{"formula": "USe2Br2", "sg": "P-1", "xc": "ML-r2SCAN+rVV10", "electron effective mass [electron masses]": 16}
{"formula": "MgSc3NOF12", "sg": "R3m", "xc": "ML-r2SCAN+rVV10", "electron effective mass [electron masses]": 20}
{"formula": "YBr2F", "sg": "Immm", "xc": "ML-r2SCAN+rVV10", "electron effective mass [electron masses]": 0.8}
{"formula": "K4Nb2S11", "sg": "Pca21", "xc": "ML-r2SCAN+rVV10", "electron effective mass [electron masses]": 3}